ML estimates for materials that may not exist.

With ML-HSE06, we obtain for dinickel germanide (Ni₂Ge) (P-1) an estimated energy gap of 0.00 eV.
Calculations on Rb6Mn4Zn2Te2S3O4 (R3) with ML-HSE06 yield an estimated energy gap of 2.79 eV.
With ML-HSE06, we obtain for Ge₂S₆Si (Ibam) an estimated energy gap of 2.80 eV.
Calculations on In2GaSb3 (I-4m2) with ML-HSE06 yield an estimated energy gap of 0.35 eV.
With ML-HSE06, we obtain for Eu₅O₂₇Sr₁₅Ta₄ (R3) an estimated energy gap of 1.13 eV.
With ML-HSE06, we obtain for BiNiSe (P2₁3) an estimated energy gap of 0.00 eV.
Calculations on Ac₂NNi (Cmcm) with ML-HSE06 yield an estimated energy gap of 0.00 eV.
Calculations on Sr2Ho3Sn7Sb14Te27 (P3m1) with ML-HSE06 (remark: 4f levels left out) yield an estimated energy gap of 0.00 eV.
With ML-G0W0 with spin-orbit coupling, we obtain for Be₄CaCd₈Sr₃Te₁₆ (P1) an estimated energy gap of 2.42 eV.
Calculations on NbRbTe₂ (R3m) with ML-HSE06 yield an estimated energy gap of 1.04 eV.
Calculations on K₂Sc₂Se₆Zr (C2/m) with ML-HSE06 yield an estimated energy gap of 1.91 eV.
Calculations on C₆H₈O₅ (P2/c) with ML-GW (G0W0@HSE06) yield an estimated energy gap of 8.53 eV.